# Predictions of a model fitted to DFT

Y₄Zn₄Se₅S₅ (Cm) by ML-hybrid DFT (HSE06) -> predicted least direct gap 2.62 eV
Lu₆Hf₂As₂Se₄S₃ (C2/m) by ML-DFT (r2SCAN) -> unscreened plasma energy of free electrons 3.61 eV
Zn₃GaCu₃Pt (Pm3̄m) by ML-DFT (r2SCAN) -> absorption of a small sphere in water (700 to 1350 nm) 2.71 μm²/μm³
HfAs2S4 (R-3m) by ML-r2SCAN+rVV10 shifted to the HSE06 gap -> predicted onset above band gap 0.415 eV
Y24Lu3Mg4Te13As12 (C2/m) by ML-r2SCAN+rVV10 -> reflectance (dip in reflectance) 23.3 %
Sc₅ZrAs₆ (C2/m) by ML-DFT (r2SCAN) -> interband ε2 (0.75 eV) 4.25
Ca₅SrFe₄(CO₂)₂(CO₃)₁₂ (P1̄) by ML-DFT (r2SCAN) -> Young's modulus 84 GPa
Cs2KGaCl6 (P-1) by ML-DFT (r2SCAN) -> electronic polarisability 25.9 Å³ per formula unit